Rough figures, taken from calculations and perturbed at random.

The entry for the complex formed by a lanthanum-for-zirconium substitution and an aluminum-for-zirconium substitution in ordered Hf0.5Zr0.5O2 (Pc, an ordered alloy) records the approximate HSE06 binding energy (positive if they attract) (Fermi level at mid-gap) as about -0.01 eV.
When the complex formed by a magnesium-for-hafnium substitution and a lutetium-for-hafnium substitution in monoclinic HfO2 (P21/c) (remark: the host may rearrange around Lu_Hf–Mg_Hf(+1); the host may rearrange around Lu_Hf–Mg_Hf(0)) is treated with approximate PBE0, the transition level above valence band (+1/0) is about 0.67 eV.
With approximate PBE0, the transition level above valence band (-2/-3) for the complex formed by a hafnium-for-silicon substitution and a hafnium-for-silicon substitution in beta-Si3N4 (remark: some electrons of Hf_Si–Hf_Si(-3) may be the host's own) is 6.50 eV.
According to approximate HSE06, the segregation energy (from the interior of GaAs) for the Al0.25Ga0.75As/GaAs(001) heterojunction with an interfacial Sb_As defect (1.56×10¹⁴ per cm²) equals 0.00 eV.
For substitutional Zn on the Al, Ga or In site at the In0.5Al0.5P/In0.5Ga0.5P(001) heterointerface (1.55×10¹⁴ per cm²), the segregation energy (from the interior of In0.5Al0.5P) at the approximate HSE06 level of theory is -0.16 eV.
Result for the complex formed by an yttrium-for-hafnium substitution and an aluminum-for-hafnium substitution in ordered Hf0.5Zr0.5O2 (Pc, an ordered alloy) (remark: the host may rearrange around Al_Hf–Y_Hf(0)), approximate HSE06 level, metastable transition level above valence band (0/-1): 1.94 eV.
What does approximate HSE06 give for the binding energy (positive if they attract) (Cl_O(0) + N_O(-1) → Cl_O–N_O(-1)) of the complex formed by a nitrogen-for-oxygen substitution and a chlorine-for-oxygen substitution in Cu2O (Pn-3m) (remark: Cl_O–N_O(-1) has rearranged away from the named sites; Cl_O–N_O can rearrange into a lower defect)? about 0.33 eV.
What does approximate r2SCAN give for the vacancy formation energy of nickel-vacancy-assisted migration of nickel-site silicon in Ni? about 1.7 eV.
Using approximate r2SCAN, we find that the segregation energy (from the interior of In0.5Ga0.5As) for boron sitting on gallium or indium sites where the In0.5Ga0.5As layer meets the underlying InP(001) (1.43×10¹⁴ per cm²) is about -0.15 eV.
